{"compound": "palladium", "system": "dilute Ru dopant", "method": "ML-r2SCAN", "heat of solution ΔH_sol from the pure element [eV]": 0.49}